# Neural-network predictions for possibly hypothetical materials

## gallium antimonide–a-Zn$_{0.9}$Sc$_{0.1}$O$_{1.05}$ interface
ML-r²SCAN with hybrid band edges results
remark: a learned potential made the glass; this method failed a lab check
conduction band offset (barrier for electrons): -0.02 eV

## rhombohedral KLaTe$_2$ (R$\bar{3}$m), $\mathrm{Zr_{La}}$ defect
ML-hybrid DFT (HSE06) results
remark: further charges may be stable
donor level (+1/0) above E$_v$: 1.64 eV